Surrogate-model predictions

ML-estimated r2SCAN+rVV10 run on Fm-3m Pd(110) on Fm-3m Ba2MgWO6(110) (remark: this method failed a lab check: work of separation) finished: interfacial work of separation = 1.37 J/m2
ML-estimated r2SCAN+rVV10 run on I4/mmm Pa(101) on Amm2 BaTiO3(100) (remark: this method failed a lab check: work of separation) finished: interfacial work of separation = 2.95 J/m2